Machine-learning estimates, not calculations

With ML-predicted r2SCAN+rVV10, we obtain for Ru (0001) [P6_3/mmc] on an InP (111)B [F-43m] substrate (remark: this method failed a lab check: work of separation) a work of separation of 3.66 J/m².
Calculations on Bi (01-12) [R-3m] on an YPd3 (110) [Pm-3m] substrate with ML-predicted r2SCAN+rVV10 yield a work of separation of 2.27 J/m².
With ML-predicted r2SCAN+rVV10, we obtain for Tl (0001) [P6_3/mmc] on an InSb (110) [F-43m] substrate (remark: this method failed a lab check: work of separation) a work of separation of 0.61 J/m².
With ML-predicted r2SCAN+rVV10, we obtain for W2B (101) [I4/mcm] on a V3S (110) [I-42m] substrate a work of separation of 4.68 J/m².
Calculations on Au (001) bonded to molybdenum disilicide-structured WSi2 (110) with ML-predicted r2SCAN+rVV10 (remark: this method has passed no lab check, and failed one on pairs that react) yield a work of separation of 2.68 J/m².
Calculations on NdPt2 (111) [Fd-3m] on a Pt6Si5 (001) [P2_1/m] substrate with ML-predicted r2SCAN+rVV10 yield a work of separation of 3.38 J/m².
Calculations on Ce (111) bonded to V-ended A15-structured V3Si (001) with ML-predicted r2SCAN+rVV10 (remark: this method has passed no lab check, and failed one on pairs that react) yield a work of separation of 3.17 J/m².
Calculations on Mo3Al2C (110) [P4_132] on a KAs (001) [P2_12_12_1] substrate with ML-predicted r2SCAN+rVV10 (remark: this method failed a lab check: work of separation) yield a work of separation of 0.98 J/m².
Calculations on Al (110) [Fm-3m] on a SrTiO3 (100) [Pm-3m] substrate with ML-predicted r2SCAN+rVV10 (remark: this method failed a lab check: work of separation) yield a work of separation of 1.61 J/m².
Calculations on Ba3P14 (010) [P2_1/c] on a Bi2MgO6 (110) [P4_2/mnm] substrate with ML-predicted r2SCAN+rVV10 yield a work of separation of 3.02 J/m².
With ML-predicted r2SCAN+rVV10, we obtain for KNdTe2 (10-14) [R-3m] on a ZnS (110) [F-43m] substrate a work of separation of 0.36 J/m².
With ML-predicted r2SCAN+rVV10, we obtain for ScSe (100) [Fm-3m] on a CaMgC2O6 (10-14) [R-3] substrate (remark: this method failed a lab check: work of separation) a work of separation of 0.71 J/m².
Calculations on SrPd2 (110) [Fd-3m] on a BaMoO4 (001) [I4_1/a] substrate with ML-predicted r2SCAN+rVV10 (remark: this method failed a lab check: work of separation) yield a work of separation of 0.86 J/m².
Calculations on Mo (110) [Im-3m] on a Ti (10-10) [P6_3/mmc] substrate with ML-predicted r2SCAN+rVV10 yield a work of separation of 5.48 J/m².
With ML-predicted r2SCAN+rVV10, we obtain for P63/mmc Pt2Si3(0001) on Fd-3m LiGa(111) a work of separation of 1.85 J/m².
Calculations on Cr (100) [Im-3m] on a CuBr (100) [F-43m] substrate with ML-predicted r2SCAN+rVV10 (remark: this method failed a lab check: work of separation) yield a work of separation of 1.53 J/m².
Calculations on TlBiS2 (01-12) [R-3m] on a Ga2AsP (100) [P-4m2] [zincblende (110)] substrate with ML-predicted r2SCAN+rVV10 yield a work of separation of 0.63 J/m².
Calculations on LaPd3 (111) [Pm-3m] on a Zr2InN (0001) [P6_3/mmc] substrate with ML-predicted r2SCAN+rVV10 yield a work of separation of 3.26 J/m².
With ML-predicted r2SCAN+rVV10, we obtain for Fd-3m SrPd2(110) on Fd-3m ZrMo2(110) a work of separation of 4.04 J/m².
With ML-predicted r2SCAN+rVV10, we obtain for HfO2 (100) [P4_2/nmc] on a GeF2 (101) [P2_12_12_1] substrate a work of separation of 1.47 J/m².
With ML-predicted r2SCAN+rVV10, we obtain for Rh (001) bonded to Si-ended W5Si3-structured W5Si3 (110) (remark: this method has passed no lab check, and failed one on pairs that react) a work of separation of 4.9 J/m².
With ML-predicted r2SCAN+rVV10, we obtain for C (0001) [P6_3/mmc] on a Ca (111) [Fm-3m] substrate a work of separation of 1.19 J/m².
Calculations on Ce (001) bonded to SiO2 (110) (rutile type) with ML-predicted r2SCAN+rVV10 (remark: this method failed a lab check: a work of adhesion's change between two substrates) yield a work of separation of 1.89 J/m².
Calculations on P3121 IrGe4(0001) on I4/mmm Pa(110) with ML-predicted r2SCAN+rVV10 yield a work of separation of 3.42 J/m².